Calculated results with some random noise added

At the approximate HSE level, the hydrogen-phosphorus pair (Hᵢ–P_Si) in Si-I shows a binding energy (positive if they attract) (Fermi level at mid-gap) of 0.78 eV.

At the approximate HSE level, Sc on Hf's site next to Sr on Hf's site in HfZrO4 (Pc) (an ordered alloy) (remark: the host may rearrange around Sc_Hf–Sr_Hf(+1); the host may rearrange around Sr_Hf(+1)) shows a binding energy (positive if they attract) (Sc_Hf(0) + Sr_Hf(+1) → Sc_Hf–Sr_Hf(+1)) of 0.73 eV.

At the approximate HSE level, As on Ga's site next to Se on As's site in zinc-blende GaAs (F-43m) shows a binding energy (positive if they attract) (between neutral defects) of 0.56 eV.

At the approximate HSE level, the silicon-silicon pair (Si_N–Si_N) in beta-Si₃N₄ (P6₃/m) shows a transition level above valence band (0/-2) of 4.88 eV.

At the approximate HSE level, the vacancy-zinc pair (V_O–Zn_Ga) in β-Ga₂O₃ shows a binding energy (positive if they attract) (Zn_Ga(-1) + v_O(0) → Zn_Ga–v_O(-1)) of 0.71 eV.

According to approximate r²SCAN, interstitial manganese (Mnᵢ) diffusion in ZrO₂ (P2₁/c) (monoclinic, charge state +3, unpaired electrons: 4) has a migration barrier (along [1 0 1]) of 2.91 eV.

At the approximate HSE level, the indium-gallium pair (In_Cd–Ga_Cd) in zinc blende CdTe shows a binding energy (positive if they attract) (Ga_Cd(+1) + In_Cd(+1) → Ga_Cd–In_Cd(+2)) of -0.28 eV.

At the approximate HSE level, the lithium-carbon pair (Li_Ga–C_Ga) in wurtzite GaN (P6₃mc) shows a transition level above valence band (0/-1) of 1.76 eV.

At the approximate r²SCAN level, interstitial potassium (Kᵢ) diffusion in In₂O₃ (Ia3̄) (bixbyite, charge state +1) shows a migration barrier (in all three dimensions) of 1.36 eV.

According to approximate HSE, Si on Hf's site next to a vacancy of O in HfO2 (Pca21) has a binding energy (positive if they attract) (Si_Hf(-2) + v_O(-2) → Si_Hf–v_O(-4)) of 1.46 eV.

At the approximate HSE level, the calcium-calcium pair (Ca_Al–Ca_Al) in wurtzite AlN (P6₃mc) shows a transition level above valence band (+1/0) of 0.7 eV.

At the approximate HSE level, Al migration by the vacancy mechanism in SiC (F-43m) (3C, on Si's site, paired with a vacancy of Si, charge -2, unpaired electrons: 3) (remark: The lowest form has the vacancy as far from the guest as the definition allows, so they may repel, and be kept together only by the definition; If the spin changes on the way, to 1 unpaired electrons, the barrier in r2SCAN could be as low as 3.68 eV; If the spin changes on the way, to 1 unpaired electrons, the barrier in HSE06 could be as low as 3.61 eV) shows a migration barrier (in all three dimensions) of 3.96 eV.

At the approximate r²SCAN level, interstitial sodium (Naᵢ) diffusion in Al₂O₃ (C2/m) (θ-phase, charge state +1) shows a migration barrier (along [0 1 0]) of 0.1 eV.

At the approximate HSE level, the tin-boron pair (Sn_C–B_C) in cubic diamond (C) shows a binding energy (positive if they attract) (B_C(-1) + Sn_C(0) + h⁺ → B_C–Sn_C(0)) of 1.17 eV.

According to approximate r²SCAN, V_Zr-mediated Al_Zr diffusion in ZrN (Fm3̄m) (rock-salt) (remark: The lowest form has the vacancy as far from the guest as the definition allows, so they may repel, and be kept together only by the definition) has a migration barrier (in all three dimensions) of 4.03 eV.

At the approximate HSE level, the oxygen-germanium pair (Oᵢ–Ge_Y) in cubic Y₂O₃ (Ia3̄) (remark: Ge_Y–O_i(-1) is lower with its parts further apart) shows a transition level above valence band (+1/-1) of 1.9 eV.

According to approximate HSE, the phosphorus-oxygen pair (P_In–O_P) in zinc blende InP has a binding energy (positive if they attract) (between neutral defects) of 1.63 eV.

At the approximate r²SCAN level, interstitial nitrogen (Nᵢ) diffusion in Nb (Im3̄m) (bcc) shows a migration barrier (in all three dimensions) of 1.55 eV.

According to approximate HSE, S on O's site next to interstitial Na in α-quartz SiO2 (P3221) (remark: S_O–Na_i(+3) may not be converged; the host may rearrange around S_O–Na_i(+3); S_O(+2) may not be converged; the host may rearrange around S_O(+2)) has a binding energy (positive if they attract) (S_O(+2) + Na_i(+1) → S_O–Na_i(+3)) of -2.32 eV.

According to approximate HSE, the hydrogen-fluorine pair (Hᵢ–F_S) in molybdenite (MoS₂) (P6₃/mmc) has a binding energy (positive if they attract) (Fermi level at the valence band's top) of -0.25 eV.

According to approximate r²SCAN, Ga migration by the interstitial mechanism in GeO2 (P3121) (α-quartz, charge +3) has a migration barrier (along [0 0 1]) of 0.26 eV.

According to approximate HSE, Cl on S's site next to Ta on W's site in 2H-WS2 (P63/mmc) has a binding energy (positive if they attract) (Cl_S(+1) + Ta_W(-1) → Cl_S–Ta_W(0)) of 1.17 eV.

According to approximate HSE, the fluorine-boron pair (F_O–B_Si) in hafnon (HfSiO₄) has a binding energy (positive if they attract) (B_Si(-1) + F_O(+1) → B_Si–F_O(0)) of 1.61 eV.

According to approximate HSE, interstitial zinc (Znᵢ) diffusion in La₂O₃ (P3̄m1) (hexagonal, charge state +2) (remark: The lowest form's or the saddle's largest moves, in the smaller cell and then in HSE06, add up to over 0.8 Å, so HSE06's value is less sure) has a migration barrier (within the (0 0 1) plane) of 0.39 eV.